Machine-learning estimates, not calculations

We ran ML-estimated r2SCAN+rVV10 on Hf(0001) on an O-terminated PdCoO₂(0001) substrate (remark: this method has passed no lab check, and failed one on pairs that react) and found that its W_sep is 6.1 J/m^2. We ran ML-estimated r2SCAN+rVV10 on CoSn(0001) grown on MnTiO₃(0001) (remark: this method failed a lab check: work of separation) and found that its W_sep is 1.5 J/m^2. When Ta₂B(101) grown on TiTc(100) is calculated with ML-estimated r2SCAN+rVV10, the W_sep is 5.5 J/m^2. When Ru(0001) grown on Ta₄AlC₃(0001) is calculated with ML-estimated r2SCAN+rVV10, the W_sep is 5.8 J/m^2. We ran ML-estimated r2SCAN+rVV10 on Fm-3m Rh2P(111) on R-3m Sb(0001) and found that its W_sep is 1.3 J/m^2. We ran ML-estimated r2SCAN+rVV10 on Cs₂HgO₂(110) grown on LiC(101) and found that its W_sep is 0.7 J/m^2. We ran ML-estimated r2SCAN+rVV10 on ThP(100) grown on WSi₂(101) and found that its W_sep is 2.2 J/m^2. When ZrC(100) grown on CoGa(111) is calculated with ML-estimated r2SCAN+rVV10, the W_sep is 3.7 J/m^2.